Estimates, from a fitted model

# ML-estimated characteristic Debye temperature [kelvin]
Sc3SnAgS7 = 289
YbSn2 = 205
CaErPt3 = 237
LuB2Rh = 452
hexagonal Re0.73Fe0.27 (space group No. 194) = 388
La5PdPb3 = 157
Er7Rh2Te2 = 183
Tb4Au7Sb6 = 189
InB2W5 = 363
Re7Sc3 = 282
orthorhombic ScMo6As6 (space group No. 38) = 418
NaPd2Pb = 176
Tm2Si2Ge2O11 = 546
V0.93Ta0.07 = 350
CeP2S2 = 306
Li3Al2PdAu2F17 = 320
InGe0.8Ga1.2Au2 = 169
Cr0.58Rh0.324Fe0.036S2 = 360
Cs2Na4Fe2O5 = 288
Zr3In7 = 274
V5InSi2 = 476
Bi0.4P0.6 = 206
NdNi4Al = 373
Dy4Co6BiAs11 = 305
TbVGeO6 = 464
Sn(WO4)2 = 311
hexagonal LaErGe (space group No. 189) = 236
cubic Ba0.85Cl0.2Ir3.8As12 (space group No. 204) = 303
cubic FeV2Al20 (space group No. 227) = 493
CePt3 = 225
Se0.02Cs0.98 = 40.6
HoFe11W = 382